Q: What does ML-r2SCAN give for amorphous Sn48Zn24Ge23In5 oxide (remark: a learned potential made the glass)?
A: The static relative permittivity is 13.3.

Task: estimate the ML-r²SCAN+rVV10 with HSE06 band edges result for La2Si2O7(011) [P2_1/c]/Ac2O3(0001) [P-3m1].
Answer: E_v(La2Si2O7) - E_v(Ac2O3) -0.90 eV